{"formula": "La₃TbZn₂As₄", "sg": "R3̄m, rhombohedral", "case": "neutral Tb-site vacancy (V_Tb)", "xc": "ML-r²SCAN", "remark": "4f moments left out", "change in net spin moment caused by a single vacancy [Bohr magnetons]": -0.002}
{"formula": "TlPW₂O₈", "sg": "C2/c, monoclinic", "case": "neutral O-site vacancy (V_O)", "xc": "ML-r²SCAN", "change in net spin moment caused by a single vacancy [Bohr magnetons]": 0.003}
{"formula": "CrNiScN", "sg": "P4/nmm, tetragonal", "case": "neutral N-site vacancy (V_N)", "xc": "ML-r²SCAN", "change in net spin moment caused by a single vacancy [Bohr magnetons]": 0.180}
{"formula": "Y₃TiInTe₇Pd", "sg": "R3̄m, rhombohedral", "case": "neutral Te-site vacancy (V_Te)", "xc": "ML-r²SCAN", "change in net spin moment caused by a single vacancy [Bohr magnetons]": 0.002}